However they are worded, all statements below give machine-learned estimates of the named method's results, not calculations or measurements. Some random noise has been added.

The ML-HSE06 prediction for the pairing energy (isolated neutral defects minus neutral pair, positive if bound) of the first-neighbour pair formed by the Sr-on-Mo substitution and one Ta atom in an interstitial position in bulk 2H-MoS2 is about 2.1 eV.
The ML-HSE06 value of the pairwise binding energy for H occupying one C site next to the S_C substitutional defect in C (Fd-3m) (remark: all defects neutral) is 7.2 eV.
The film-substrate work of separation (including relaxation, with the impurity remaining on the surface where it is more stable) that ML-r2SCAN assigns to an overlayer of CuPd(110) on tetragonal zirconia-type HfO2(101) with 5.6e14 atoms/cm² of O at the buried interface (remark: not checked against measurements) is 1.05 J/m².
Entry for Ru(0001) on Ti-ended tetragonal perovskite-type PbTiO3(100) with an amount of H equivalent to 0.20 ML where the two meet (remark: not checked against measurements): ML-r2SCAN relaxed adhesion energy (work per area to split the interface, minimized over which surface keeps the impurity) = 0.8 J/m².
Our ML-r2SCAN+rVV10 estimate of the work of separation (relaxed separated slabs minus the joined interface, per unit area, with the impurity on its preferred side) for Al(111) on MoSi2(101) (molybdenum disilicide structure) with Si at a coverage of 1/4 ML where the two meet (remark: this method has passed no lab check, and failed one on pairs that react) is 2.23 J/m².
As for an interface between Be and SiGe(001) containing C substituting for Si (remark: an idealized interface), the interface segregation energy (lowest-energy interface site minus semiconductor bulk site) with ML-r2SCAN comes out at about -0.53 eV.
Q: What is the ML-HSE06 pair binding strength (energy by which the neutral pair lies below its separate neutral constituents) for a pair of adjacent defects in zinc-blende InP comprising the Ta_In substitutional defect and a single In vacancy? A: 1.8 eV.
Our ML-r2SCAN+rVV10 estimate of the work of separation for the interface between Ag(111) and MoB(112) (α-MoB structure) containing 6.9e14 atoms/cm² of N (remark: this method has passed no lab check, and failed one on pairs that react) is 1.2 J/m².
For reference, the ML-HSE06 pair stabilization energy (energy saved by combining two neutral defects into a neutral complex) for the nearest-neighbour configuration of Cl on a host lattice site and Si at a site normally held by Ge in Ge is 0.2 eV.
The complex binding energy (sum of the two neutral formation energies minus that of the neutral pair) for the nearest-neighbour pair of the Se_O substitutional defect and the Pd_i defect in TiO2 (P42/mnm), according to ML-HSE06, is 1.0 eV.
The entry for a pair of adjacent defects in Si (Fd-3m) comprising Ba on the Si sublattice and a substitutional Pt atom records the ML-HSE06 neutral-pair binding energy (positive when the pair is more stable than its separate neutral parts) as 1.39 eV.
For the nearest-neighbour pair of an interstitial Cr atom and As occupying one O site in fluorite CeO2, the binding energy (cost of moving the two defects far apart, all species neutral) expected from ML-HSE06 is about 2.1 eV.
In this work, the binding energy (separated minus paired, all defects neutral) for a complex of one Zn atom in an interstitial position and substitutional W at nearest-neighbour separation in Si (Fd-3m) at the ML-HSE06 level is 1.9 eV.
For one Co atom in place of a host Si atom and the O_Ge substitutional defect in adjacent positions in the SiGe lattice, we find the ML-HSE06 neutral binding energy (referenced to the two isolated neutral defects, positive if pairing is favoured) to be 2.0 eV.
Going by ML-r2SCAN+rVV10, the work of separation (relaxed, with the impurity staying on whichever surface gives the lower energy) for TiN(001) on WB(112) (α-MoB structure) with 1.0e15 atoms/cm² of S between them (remark: this method has passed no lab check, and failed one on pairs that react) should be about 1.01 J/m².
